Surrogate-model predictions

compound & space group & system & functional & remark & result \\
\hline
alpha-quartz SiO$_{2}$ & - & B on the Si site next to a vanadium interstitial & ML-estimated HSE06 & shallow levels aren't counted & transition level above valence band (-1/-2) 7.7 eV \\
monoclinic ZrO2 & - & Sn_Zr-C_i pair & ML-predicted HSE06 & - & binding energy (positive if they attract) (Sn_Zr(0) + C_i(+1) → Sn_Zr–C_i(+1)) 0.45 eV \\
monoclinic Ga2O3 & - & nearest-neighbor pair of P at an O site and Al substituting for Ga & surrogate HSE06 & - & binding energy (positive if they attract) (Al_Ga(0) + P_O(-1) → Al_Ga–P_O(-1)) -0.27 eV \\
3C-SiC & - & complex of boron replacing a carbon atom and a Cl_C substitution & ML-HSE06 & - & Fermi-level-dependent binding energy at the conduction band's bottom 0.81 eV \\
wurtzite GaN & P63mc & complex of Na replacing a Ga atom and a N vacancy & ML-estimated HSE06 & shallow levels aren't counted & distance of the +1/-1 level below the conduction band 1.89 eV \\
2H-AlN & - & substitutional C on the N site with the Mn_Al substitutional defect as its nearest neighbour & ML-HSE06 & shallow levels aren't counted & transition level for -1/-2 relative to the VBM 3.82 eV \\
HfO2 & Pca21 & C on O's site next to Nb on Hf's site & surrogate HSE06 & - & binding energy for C_O(-2) + Nb_Hf(+1) → C_O–Nb_Hf(-1) 1.65 eV \\